ML-r2SCAN+rVV10 predicts that the orthorhombic Zr2Se(100)/cubic ScF3(110) interface (remark: this method failed a lab check) has a work of separation of 1.09 J/m².

ML-HSE06 predicts that Bi24CrSb7Te48 (No. 8) has an estimated band gap of 0.64 eV.